Approximate values from a learned model for materials that may not exist (not calculations).

compound; space group; method; hole mass (along c) [m_e]
Cs₄HgSb₂; R3̄m; ML-r2SCAN+rVV10; 1.27
Cs₂Sn₃B₂Cl₁₂; I4̄m2; ML-r2SCAN+rVV10; 5.0
Nd₃Ti₂NbO₁₁; C2/c; ML-r2SCAN; 2.58
indium phosphite; P6₃/m; ML-r2SCAN; 7.1
Na₂MgAlF₇; Imma; ML-r2SCAN; 13.8
BeZrBr₆; P3̄1c; ML-r2SCAN+U+rVV10; 2.17
InCr₂F₆; C2; ML-r2SCAN+U; 11.0
SnGeO₂; Pmn2₁; ML-r2SCAN+rVV10; 0.85
Cs₇O₂BrCl₂; Imm2; ML-r2SCAN+rVV10; 10.9
Hf₂GeN₄; Cmcm; ML-r2SCAN; 0.53
Zn₄Ni₃PtBr₁₆; C2/c; ML-r2SCAN+U; 4.3
SrZnPbF₆; P312; ML-r2SCAN; 1.39
ZrV₂Rh₄Sb₄; I4̄2m; ML-r2SCAN; 1.64
CeTlF₆; R3̄m; ML-r2SCAN+U; 4.0
O₆H₁₀N₄; P2₁/c; ML-r2SCAN+rVV10; 6.4
RbNaPaBr6; P-31c; ML-r2SCAN+rVV10; 40
BaHf₆N₉; P1̄; ML-r2SCAN; 3.7
La₂Mg₂S₅; Pnma; ML-r2SCAN; 0.92
Zn3O2Se; Cmc21; ML-r2SCAN+rVV10; 1.56
BaCaPt₂O₆; I4̄m2; ML-r2SCAN; 3.7
Cs₂RbFe₃Cu₃Cl₁₈; I4mm; ML-r2SCAN+U+rVV10; 10.8
Rb₂ScGaCl₆; R3̄; ML-r2SCAN+rVV10; 1.32
KRbAmAt₂Cl₂; Fmmm; ML-r2SCAN+rVV10; 15.9
arsenic pentafluoride; P6₃/mmc; ML-r2SCAN+rVV10; 12.1
Zn₂PdO₄; P4₁22; ML-r2SCAN; 4.0
Mg₂PdO₄; Imma; ML-r2SCAN; 2.23
ZrNAt; Pmmn; ML-r2SCAN+rVV10; 2.27
C₈H₁₂ClCu; Pc; ML-r2SCAN+rVV10; 7.5
Ce₃AlO₃F₄; P2₁; ML-r2SCAN+U; 16.6
AgGeTe₃; Cc; ML-r2SCAN+rVV10; 1.06
BaHoLiO3; Cmcm; ML-r2SCAN+rVV10; 2.00
KLu(SO₄)₂; R3̄; ML-r2SCAN; 9.1